# Predictions of a model fitted to DFT for materials that may not exist (not simulated directly)

Within ML-r2SCAN shifted to the HSE06 gap, Li3SmCr2S6 [C2/m, monoclinic] is found to have an absorption threshold for vertical transitions at α = 1 μm⁻¹ of 2.68 eV.
Rb2Sc2O(BO3)2 [P21/c] was studied in ML-r2SCAN shifted to the HSE06 gap, where its absorption threshold for vertical transitions at α = 1 μm⁻¹ equals 6.13 eV.
Pb5Zr3Sn2O15 [Cmm2, orthorhombic] was studied in ML-r2SCAN shifted to the HSE06 gap, where its absorption threshold for vertical transitions at α = 1 μm⁻¹ equals 3.83 eV.
ZnFe7Si4O16 [Cm, monoclinic] was studied in ML-r2SCAN+U shifted to the HSE06 gap, where its absorption threshold for vertical transitions at α = 1 μm⁻¹ equals 3.49 eV.
CuMn2GaO6 [C2/c, monoclinic] was studied in ML-r2SCAN+U shifted to the HSE06 gap, where its absorption threshold for vertical transitions at α = 1 μm⁻¹ equals 1.98 eV.
Within ML-r2SCAN+rVV10 shifted to the HSE06 gap, C16H20BrN [P2_1, monoclinic] is found to have an absorption threshold for vertical transitions at α = 1 μm⁻¹ of 4.82 eV.
Ra3CaS4 [P4/mmm] was studied in ML-r2SCAN+rVV10 shifted to the HSE06 gap, where its absorption threshold for vertical transitions at α = 1 μm⁻¹ equals 3.23 eV.
Within ML-r2SCAN shifted to the HSE06 gap, Cs2NaRhF6 [Fm-3m, cubic] is found to have an absorption threshold for vertical transitions at α = 1 μm⁻¹ of 5.47 eV.
Within ML-r2SCAN+rVV10 shifted to the HSE06 gap, C15H16ClBr3O4 [P-1, triclinic] is found to have an absorption threshold for vertical transitions at α = 1 μm⁻¹ of 4.44 eV.
Within ML-r2SCAN+rVV10 shifted to the HSE06 gap, HgUS4 [Cmmm, orthorhombic] is found to have an absorption threshold for vertical transitions at α = 1 μm⁻¹ of 1.96 eV.
Within ML-r2SCAN+U shifted to the HSE06 gap, BaTb2Mn5Ge2O17 [P-1] is found to have an absorption threshold for vertical transitions at α = 1 μm⁻¹ of 2.18 eV.
Within ML-r2SCAN shifted to the HSE06 gap, LiCe2Cu3O6 [Fmmm, orthorhombic] is found to have an absorption threshold for vertical transitions at α = 1 μm⁻¹ of 2.00 eV.
CdTcO4Cl [C2/m] was studied in ML-r2SCAN shifted to the HSE06 gap, where its absorption threshold for vertical transitions at α = 1 μm⁻¹ equals 3.77 eV.
KMnCr2O8 [P-1, triclinic] was studied in ML-r2SCAN+U shifted to the HSE06 gap, where its absorption threshold for vertical transitions at α = 1 μm⁻¹ equals 2.76 eV.
Within ML-r2SCAN shifted to the HSE06 gap, Pb2O3 (dilead trioxide) [Pmn2_1, orthorhombic] is found to have an absorption threshold for vertical transitions at α = 1 μm⁻¹ of 1.94 eV.
Within ML-r2SCAN+rVV10 shifted to the HSE06 gap, BaZnH14C20N14 [Pm, monoclinic] is found to have an absorption threshold for vertical transitions at α = 1 μm⁻¹ of 5.29 eV.
Within ML-r2SCAN+rVV10 shifted to the HSE06 gap, C5H11Br2O3P [P-1, triclinic] is found to have an absorption threshold for vertical transitions at α = 1 μm⁻¹ of 5.94 eV.
SrB2S4 [Cc] was studied in ML-r2SCAN shifted to the HSE06 gap, where its absorption threshold for vertical transitions at α = 1 μm⁻¹ equals 4.06 eV.
ZnInAlTeO3 [P1, triclinic] was studied in ML-r2SCAN+rVV10 shifted to the HSE06 gap, where its absorption threshold for vertical transitions at α = 1 μm⁻¹ equals 2.30 eV.
Ca4MoW2O12 [Pmm2] was studied in ML-r2SCAN+U shifted to the HSE06 gap, where its absorption threshold for vertical transitions at α = 1 μm⁻¹ equals 1.70 eV.
Within ML-r2SCAN shifted to the HSE06 gap, Y3Cr2Al3O12 [Ia-3d, cubic] is found to have an absorption threshold for vertical transitions at α = 1 μm⁻¹ of 5.35 eV.
Within ML-r2SCAN shifted to the HSE06 gap, Cs3Ca2CdF9 [P2, monoclinic] is found to have an absorption threshold for vertical transitions at α = 1 μm⁻¹ of 7.94 eV.
Zn7Ni8FeO16 [R-3m, rhombohedral] was studied in ML-r2SCAN shifted to the HSE06 gap, where its absorption threshold for vertical transitions at α = 1 μm⁻¹ equals 3.67 eV.
CaC2O3(O2) [Pmmn, orthorhombic] was studied in ML-r2SCAN+U shifted to the HSE06 gap, where its absorption threshold for vertical transitions at α = 1 μm⁻¹ equals 7.01 eV.